At the ML-r²SCAN+rVV10 level, K(110) on Sr2TiO4(001) (K2NiF4 structure) shows a film–substrate separation of 2.64 Å.

At the ML-DFT-r2SCAN level, PdIr2In3La3 in P-62m, #189 shows a density ρ of 9.9 g/cm3.

According to ML-DFT-r2SCAN, La3Eu6AlN7Cl3 in I-4m2 has a F_vib(600 K) of -137 meV per atom.

According to ML-r²SCAN+U, Hf7Cr8GeF48 in Pa-3, #205 has an energy advantage of parallel spin alignment over the best alternative arrangement of 1 meV per magnetic atom.

According to ML-r²SCAN with spin–orbit coupling, AgCaBr4 in P21/c, #14 has a SOC-induced spin-splitting parameter α (conduction band) of 0.0000 eV Å.

According to ML-r²SCAN+U and HSE06, CoV2O6 in Cm has a largest longitudinal component of the piezoelectric stress tensor in any direction of 0.65 C/m².

At the ML-DD-RSH-CAM level, N on S's site in GaS in P63/mmc (remark: further charges may be stable) shows a (0/1−) thermodynamic transition level below the conduction band edge of 1.92 eV.

According to ML-r²SCAN+rVV10 shifted to the HSE06 gap, Ga8In4Se9S9 in P-3, #147 has a n (E ∥ c, λ = 589 nm) of 2.71.

According to ML-DFT-HSE06, PoSeO in P21/m, #11 has an estimated minimum vertical gap between the valence and conduction bands of 1.49 eV.

According to ML-r²SCAN+rVV10, In3SbSe2S (110) in Pmn21, #31 has an estimated band gap at the surface of 0.54 eV.

At the ML-r²SCAN+rVV10 level, Co2FeSe6 in P-31m shows a stiffness matrix element C44 of 15.9 GPa.

At the ML-DFT-r2SCAN level, Rh2Ag5Zn4Al3Ba3 in C2/m, #12 shows a ρλ figure of merit along the worst transport axis of 38.5 ×10⁻¹⁶ Ω m².